# Machine-learning estimates for possibly hypothetical materials (not calculations)

ML-r2SCAN gives Er3MoMn8 [P1] a shear modulus G of 55 GPa.

ML-r2SCAN predicts that Be2 C3 Hf2 [#25] has a ρ(300 K) of 19.7 uOhm cm.